These calculated values have been blurred a little, so none is exact.

Result for vacancy-assisted diffusion of substitutional indium on gallium sites in β-Ga2O3 (C2/m, No. 12, 3- charge state) (remark: The r2SCAN search in the smaller supercell gave a path whose top lies 0.4 eV above this path's highest saddle in that same cell), approximate DFT-r2SCAN level, migration barrier (along [0 1 0]): 1.51 eV.
In approximate HSE06 with spin–orbit coupling, the hole barrier from the first layer into the second associated with Al0.0625Ga0.9375As0.8125P0.1875/gallium arsenide on GaAs(001) is 0.0 eV.
The approximate DFT-r2SCAN functional places the binding energy (positive if they attract) (v_O(+2) + v_O(+2) → v_O–v_O(+4)) for a pair made of an oxygen monovacancy and an oxygen monovacancy (V_O–V_O) in α-Al2O3 (R-3c, No. 167) at about -0.67 eV.
As for a pair made of interstitial hydrogen and a substitutional beryllium impurity at the boron site (H_i–Be_B) in hexagonal BN, the metastable transition level below conduction band (-1/-2) with approximate DFT-HSE06 comes out at 2.1 eV.
The table lists the approximate r2SCAN+rVV10 with HSE06 band edges valence offset (film less substrate) for silver iodide (100) grown on tellurium(10-10) as -0.5 eV.
The approximate DFT-r2SCAN segregation energy (from the interior of AlN) for interstitial Cu at the AlN/GaN(0001) interface (2.85×10¹⁴ atoms/cm²) is -0.6 eV.
As for diffusion of interstitial lanthanum in bulk 2H-WS2 (P63/mmc, No. 194, 3+ charge state) (remark: r2SCAN's barrier changed by -0.44 eV from the smaller supercell to the larger, so it may not be converged in the cell's size), the migration barrier (within the (0 0 1) plane) with approximate DFT-r2SCAN comes out at 1.92 eV.
When ZnSe0.6875Te0.3125/Zn0.9375Cd0.0625Se on ZnSe0.6875Te0.3125(001) is treated with approximate HSE06 with spin–orbit coupling, the electron barrier from the first layer into the second is -0.02 eV.
Within the approximate DFT-r2SCAN approximation, the transition level above valence band (-3/-4) for N on O's site next to a vacancy of Y in cubic Y2O3 (Ia-3) (remark: N_O–v_Y(-4) may not be converged) takes the value about 3.60 eV.
The value we adopt for the approximate DFT-HSE06 metastable transition level below conduction band (+1/0) of N on C's site next to P on Si's site in 4H-SiC (P63mc) is 0.98 eV.
The approximate DFT-HSE06 segregation energy (from the interior of In0.5Al0.5P) for the In0.5Al0.5P/In0.5Ga0.5P(001) heterostructure with an interfacial P atom replaced by Sb (1.55×10¹⁴ atoms/cm²) is about -0.20 eV.
The entry for Cu_i at the GaAs/Ge(001) heterointerface (1.55×10¹⁴ atoms/cm²) (remark: another sort of site lies lower) records the approximate DFT-HSE06 segregation energy (from the interior of GaAs) as about -0.30 eV.
In approximate DFT-HSE06, the binding energy (positive if they attract) (between neutral defects) associated with a pair made of a gallium monovacancy and a substitutional oxygen impurity at the nitrogen site (V_Ga–O_N) in GaN is about 3.63 eV.
Method: approximate r2SCAN (VASP, relaxed); property: segregation energy from the bulk; structure: substitutional As on Si site 3 (4 Ti and 2 Si neighbors) in layer 1 of the a-Ti0.50Si0.50/Si interface (sample 14); value: about -1.0 eV.
For the metastable transition level above valence band (0/-1) for a pair made of a substitutional lanthanum impurity at the zirconium site and a substitutional aluminum impurity at the silicon site (La_Zr–Al_Si) in ZrSiO4 (I41/amd, No. 141), the approximate DFT-HSE06 value is about 0.61 eV.
Evaluating the metastable transition level above valence band (-1/-2) for a gallium monovacancy (V_Ga) in InGaZnO4 (P2/m, No. 10, compositionally ordered alloy) (remark: v_Ga can rearrange into a lower defect) with approximate DFT-HSE06 gives 1.5 eV.
